A fitted model's guesses for materials that may not exist (not calculations):

ML-r2SCAN+rVV10 run on two-layer CrOCl slab (remark: this method failed a lab check) finished: ideal work of separation = 0.24 J/m2
ML-hybrid DFT (HSE06) run on Na2(FeO3)2B12O12 (P21), (10-3) surface, from the bulk band edges finished: ionization energy = 5.6 eV
ML-hybrid DFT (HSE06) run on a-SiSrON (32 at.% Si, 4 at.% Sr, 56.4 at.% O and 7.7 at.% N) (remark: a learned potential made the glass) finished: estimated band gap (tail states included) = 4.8 eV
ML-DFT (r2SCAN) run on Al(O) alloy at 650 K finished: Gibbs free energy of grain boundary segregation = -0.3 eV
ML-DFT (r2SCAN) run on amorphous Y-doped Ga2O3 (14 cation % Y) (remark: a learned potential made the glass) finished: low-frequency dielectric constant = 12
ML-DFT (r2SCAN) run on Ac1 Ba1 O6 Sc1 Zr1 (C2/m) finished: direction-averaged phonon thermal conductivity of the isotopically pure crystal at 300 K from the Boltzmann transport equation with r2SCAN = 2.5 W/(m·K)
ML-r2SCAN+rVV10 run on Cu3Au(111)/BaO(001) (remark: this method failed a lab check) finished: work of separation W_sep = 0.8 J/m2
ML-DFT (r2SCAN) run on CrOs14Cu (P4/mmm) finished: estimated band gap = 0.0 eV